Machine-learning estimates, not calculations

- monoclinic HfO2 in P21/c, O atom at an interstitial site beside a Cr atom at an interstitial site: surrogate HSE06 neutral binding energy 3.24 eV
- hexagonal La2O3, substitutional C on the O site next to an interstitial Fe atom: surrogate HSE06 reaction energy gain for C_O(+6) + Fe_i(+2) → C_O–Fe_i(+8) -1.21 eV
- β-Ga2O3, N on O's site next to interstitial Co: ML-HSE06 fixed-charge binding energy (q = +3) -0.46 eV
- wurtzite AlN, germanium at an aluminum site paired with lutetium at an aluminum site: estimated HSE06 binding energy (positive if they attract) (between neutral defects) 0.41 eV
- α-Al2O3, Si on the Al sublattice immediately neighbouring one Cu atom in an interstitial position: ML-predicted HSE06 binding energy when E_F lies at the conduction band's bottom 1.58 eV
- cubic Y2O3 in Ia-3, single W atom replacing Y with a single F interstitial as its nearest neighbour: ML-HSE06 binding energy (positive if they attract) (W_Y(0) + F_i(-1) → W_Y–F_i(-1)) 0.28 eV
- Hf0.5Zr0.5O2 in hafnia's polar orthorhombic form, with Hf and Zr in alternate (001) planes, complex of aluminum on the zirconium site and phosphorus on the oxygen site: ML-predicted HSE06 charge-conserving binding energy for Al_Zr(-1) + P_O(+1) → Al_Zr–P_O(0) 1.3 eV
- α-quartz SiO2 in P3221, single Li interstitial and the Li_i defect on neighbouring sites: ML-estimated HSE06 pair binding energy for a Fermi level at the valence band's top -1.17 eV